According to ML-r2SCAN+U, Sr4MnO6 in P42/n has an effective mass of holes of 7.5 m_e.

At the ML-DFT-r2SCAN level, the amorphous SiO2/HfO2 interface modified by an oxide layer of 50 at.% Y and 50 at.% V on a cation basis (remark: a learned potential made the glass; this method failed a lab check; the HfO2 is largely crystalline) shows a ΔVth of -0.239 V.